We used a machine-learned model to estimate what the named method would give for every value below; these are not calculations or measurements. Some random noise has been added.

With exchange and correlation described by ML-estimated r2SCAN, the energy of segregation (dopant at the optimal interface site minus dopant in the semiconductor) for substitutional P at the Ge(110) face beneath a layer of YIn (relaxed from COD 1539397) (remark: an idealized interface) is -1.3 eV.
Entry for substitutional Ga on the Ge site at the junction of TiIr and Ge(001) (remark: an idealized interface): ML-estimated r2SCAN bulk-to-interface transfer energy (dopant energy at the best interface site minus that in the semiconductor) = -0.7 eV.
ML-estimated r2SCAN | the Ga_Si substitutional defect at the Si(001) face beneath a layer of amorphous Al0.6Nd0.4O1.5 (remark: an idealized interface; a learned potential made the glass) | interfacial dopant segregation energy | -0.1 eV
When an interface between Li (bcc) and SiGe(110) containing the Cl_i defect (remark: an idealized interface) is treated with ML-estimated r2SCAN, the interfacial dopant segregation energy is -5.3 eV.
The bulk-to-interface segregation energy obtained with ML-estimated r2SCAN for Zn substituting for Si at the interface that Si(001) forms with Re (hcp) (remark: an idealized interface) is -1.7 eV.
The short answer is that the ML-estimated r2SCAN solute segregation energy (energy with the dopant at its preferred interface site less that with it in the semiconductor) for Sb at a site normally held by Si at the plane of contact between Sb and SiGe(110) (remark: an idealized interface) is -1.0 eV.
